ML-r2SCAN gives ScAl2Ni6PtW in Pmm2 an estimated E_gap of 0.00 eV. ML-r2SCAN gives Al6ScY5 in Immm a compression modulus of 68 GPa. ML-r2SCAN+rVV10 predicts that CuPd(110) on B-ended MoB2(0001) (rhombohedral MoB2 structure) (remark: this method failed a lab check) has a work of separation of 3.56 J m-2. ML-r2SCAN predicts that BeNa2Cl4 in Pnma (calculated at 300 K) has a monoisotopic lattice thermal conductivity of 1.09 W/m·K. ML-r2SCAN gives the Nb4N5/Ge(110) interface an interface energy E_int of 1.70 J m-2. ML-HSE06 gives Ag2GeO3 in Aem2 an estimated E_gap of 1.34 eV. ML-r2SCAN predicts that amorphous Si-Hf-Al-O (cation ratio Si:Hf:Al = 65:27:8) (remark: a learned potential made the glass) has a total dielectric constant (electronic + ionic) of 6.41. ML-r2SCAN+rVV10 with HSE06 band edges gives an AgInTe2(110) (I-42d)/HfO2(100) (P4_2/nmc) junction a barrier height for holes going from AgInTe2 to HfO2 of 3.11 eV. ML-r2SCAN gives amorphous Si25.7P11O32.3N31 (remark: a learned potential made the glass) a total dielectric constant (electronic + ionic) of 6.17. ML-r2SCAN with HSE06 band edges predicts that an O monovacancy (VO) in IrBa3O5 in Pnma (in the growth environment that most promotes this defect) (remark: further charges may be stable) has a defect formation energy with EF halfway between the VBM and CBM of 1.26 eV. ML-r2SCAN+rVV10 predicts that Sc4TiO in R32 has a modulus of rigidity (G) of 45.4 GPa. ML-r2SCAN with HSE06 band edges gives a Nb substitutional on Zr (NbZr) in cubic W2ZrO8 in P2_13 (remark: further charges may be stable) a trap level Et − Ev (+/0) of 3.74 eV.